- Pnma YScO₃(110) grown on I4₁/a CaMoO₄(101), fit 2: ML-r2SCAN+rVV10 (remark: this method failed a lab check) work of separation 1.39 J/m²
- R3̄m Bi₂Te₂S(0001) grown on I4̄2d ZnSnSb₂(100): ML-r2SCAN+rVV10 (remark: this method failed a lab check) work of separation 0.22 J/m²
- P6/mmm YSi₂(101̄1) grown on R3̄m LiRhO₂(0001): ML-r2SCAN+rVV10 (remark: this method failed a lab check) work of separation 0.77 J/m²
- Fm3̄m Pt(111) grown on Im3̄m W(110): ML-r2SCAN+rVV10 (remark: this method failed a lab check) work of separation 5.78 J/m²
- Fm3̄m RbBr(100) grown on P3₁21 GeO₂(101̄0): ML-r2SCAN+rVV10 (remark: this method failed a lab check) work of separation 0.63 J/m²
- I4/mmm Rb₂CaH₄(001) grown on C2/c Bi₂Se₃O₁₀(111̄): ML-r2SCAN+rVV10 (remark: this method failed a lab check) work of separation 0.49 J/m²
- Pnma Ca₂Ge(100) grown on F4̄3m CdS(110): ML-r2SCAN+rVV10 (remark: this method failed a lab check) work of separation 1.45 J/m²
- Pm-3m LaPd3(100) on Fm-3m PbS(100): ML-r2SCAN+rVV10 (remark: this method failed a lab check) work of separation 1.76 J/m²
- Fm-3m Pt(100) on I-4 ZnGa2S4(100): ML-r2SCAN+rVV10 (remark: this method failed a lab check) work of separation 2.22 J/m²
- Fm-3m HoAs(100) on Fd-3m Si(100): ML-r2SCAN+rVV10 (remark: this method failed a lab check) work of separation 1.33 J/m²
- R3̄m NaYS₂(0001) grown on R3̄m Sb₂Te₃(0001): ML-r2SCAN+rVV10 (remark: this method failed a lab check) work of separation 0.28 J/m²
- Fm3̄m Pt(110) grown on Pm3̄m RuAl(110), fit 3: ML-r2SCAN+rVV10 (remark: this method failed a lab check) work of separation 4.80 J/m²
- Fm-3m TiC(100) on Pm-3m SrMg(100): ML-r2SCAN+rVV10 (remark: this method failed a lab check) work of separation 1.66 J/m²
- R3c BiAlO₃(112̄0) grown on Pm3̄m ScF₃(100): ML-r2SCAN+rVV10 (remark: this method failed a lab check) work of separation 1.77 J/m²
- R3̄m MoB₂(101̄1) grown on Fm3̄m LiH(100): ML-r2SCAN+rVV10 (remark: this method failed a lab check) work of separation 1.54 J/m²
- Im3̄m Li(100) grown on R3̄ BeTiO₃(0001): ML-r2SCAN+rVV10 (remark: this method failed a lab check) work of separation 1.96 J/m²
- P4/nmm ThOS(001) grown on C2/c NdB₃O₆(101̄): ML-r2SCAN+rVV10 (remark: this method failed a lab check) work of separation 0.50 J/m²
- P4/nmm WO3(001) on Pm-3m MgAg(100): ML-r2SCAN+rVV10 (remark: this method failed a lab check) work of separation 2.24 J/m²
- C2/m TiO(201̄) grown on P6₃/mmc WSe₂(0001): ML-r2SCAN+rVV10 (remark: this method failed a lab check) work of separation 0.91 J/m²
- Fd-3m ZnAl2O4(110) on C2/m NbSb2(20-1): ML-r2SCAN+rVV10 (remark: this method failed a lab check) work of separation 0.96 J/m²
- R3̄m MgCN₂(011̄2) grown on Pm3̄m Sc₃InN(111): ML-r2SCAN+rVV10 (remark: this method failed a lab check) work of separation 1.49 J/m²
- P4₂/mnm TiO₂(100) grown on C2/c SrGeO₃(101̄): ML-r2SCAN+rVV10 (remark: this method failed a lab check) work of separation 0.93 J/m²
- R3m MoS2(0001) on P-3m1 SnS2(0001): ML-r2SCAN+rVV10 (remark: this method failed a lab check) work of separation 0.27 J/m²
- P-6m2 WN(0001) on Fm-3m SrSe(100): ML-r2SCAN+rVV10 (remark: this method failed a lab check) work of separation 1.38 J/m²